(001) TlCr$_{4}$VS$_{8}$ surface in Cm | ML-r²SCAN | ionization potential: 4.55 eV